Calculated results with some random noise added

alpha-alumina in R3̄c, no. 167, pair made of a germanium-for-aluminum substitution and the oxygen vacancy by approximate hybrid DFT (HSE06) (remark: Ge_Al–v_O can rearrange into a lower defect) → transition level above valence band (0/-1) 5.92 eV
β-silicon nitride, pair made of a carbon-for-silicon substitution and an oxygen-for-nitrogen substitution by approximate hybrid DFT (HSE06) (remark: the host may rearrange around O_N(0)) → binding energy (positive if they attract) (between neutral defects) 3.06 eV